(10-1)-oriented Li2Cu3 surface in P-1
functional: ML-RPBE
E_ads(H) from RPBE: -0.26 eV

Al0.3125Ga0.6875As0.875P0.125–Al0.9375Ga0.0625As0.5625P0.4375 heterointerface on In0.125Ga0.875P(001)
functional: ML-HSE06 + SOC
remark: this method failed a lab check
VBO (first layer − the second layer): 0.58 eV

PdGe2O6 in P4_2/mnm
functional: ML-HSE06, on the structure from r2SCAN+U
optical permittivity ε_opt: 5.46

GeBi2SeS3 in I4/m
functional: ML-HSE06
predicted band gap: 0.90 eV